Surrogate-model predictions for possibly hypothetical materials (not simulated directly):

Ti2GeO6 (P321) by ML-r²SCAN (remark: without LO-TO splitting) => highest zone-center phonon 807 cm-1
Ga2SrBaSe5 (Pbca) by ML-r²SCAN (remark: without LO-TO splitting) => highest zone-center phonon 294 cm-1
Al4Ga3MgLi7O15 (C2/m) by ML-r²SCAN (remark: without LO-TO splitting) => highest zone-center phonon 744 cm-1
CdSr3S4 (Pm-3m) by ML-r²SCANh (remark: without LO-TO splitting) => highest zone-center phonon 214 cm-1
LaTaO4 (P21/c) by ML-r²SCAN (remark: without LO-TO splitting) => highest zone-center phonon 858 cm-1
NpCs2Br6 (Fm-3m) by ML-r²SCAN+rVV10 (remark: without LO-TO splitting) => highest zone-center phonon 196 cm-1
BiLa5Sb2S12 (I-4m2) by ML-r²SCAN+rVV10 (remark: without LO-TO splitting) => highest zone-center phonon 331 cm-1
In2Ir2La (I4/mmm) by ML-r²SCAN (remark: without LO-TO splitting) => highest zone-center phonon 193 cm-1